Surrogate-model predictions

- Y(0001) on MgB-ended MgB2(10−14) (aluminium diboride structure): ML-estimated r²SCAN+rVV10 (remark: this method has passed no lab check, and failed one on pairs that react) work of separation 2.87 J/m²
- Zr(0001) on top of GaN(101̄0): ML-estimated r²SCAN+rVV10 (remark: this method failed its lab check) work of separation 3.1 J/m²
- Nb₃B₄(001) grown on Ag₂BaSnS₄(001): ML-estimated r²SCAN+rVV10 (remark: this method failed a lab check: work of separation) work of separation 2.46 J/m²
- R-3c Ni3C(11-23) on I4/mmm La2BiO2(103): ML-estimated r²SCAN+rVV10 work of separation 1.97 J/m²
- Al(001) on top of YSi(010): ML-estimated r²SCAN+rVV10 (remark: this method has passed no lab check, and failed one on pairs that react) work of separation 1.81 J/m²
- Fm-3m TiN(100) on Pm-3m ScPd3(100): ML-estimated r²SCAN+rVV10 work of separation 2.17 J/m²
- Be(101̄1) grown on SrSb₂O₆(112̄0): ML-estimated r²SCAN+rVV10 (remark: this method failed a lab check: work of separation) work of separation 3.32 J/m²
- TaNi₂(001) grown on BaZnF₄(010): ML-estimated r²SCAN+rVV10 (remark: this method failed a lab check: work of separation) work of separation 0.54 J/m²
- Ru(101̄0) grown on K₂SO₄(001): ML-estimated r²SCAN+rVV10 (remark: this method failed a lab check: work of separation) work of separation 0.55 J/m²
- MnPt(110) grown on Ni₃S₂(101̄1): ML-estimated r²SCAN+rVV10 work of separation 2.19 J/m²
- P63/mmc Ti(0001) on Cmcm CaAg(010): ML-estimated r²SCAN+rVV10 work of separation 1.99 J/m²
- Hf₃Si₂(110) grown on SrTl(111): ML-estimated r²SCAN+rVV10 work of separation 2.39 J/m²
- SnTe(100) grown on t-ZrO₂(001): ML-estimated r²SCAN+rVV10 work of separation 0.4 J/m²
- Pnma Co2Si(001) on P63/mmc Hf2S(0001): ML-estimated r²SCAN+rVV10 work of separation 4.45 J/m²
- Mg(0001) grown on TiS₂(0001): ML-estimated r²SCAN+rVV10 (remark: this method failed a lab check: work of separation) work of separation 1.21 J/m²
- V₃B₂(201) grown on Pt₂Si(100): ML-estimated r²SCAN+rVV10 work of separation 4.24 J/m²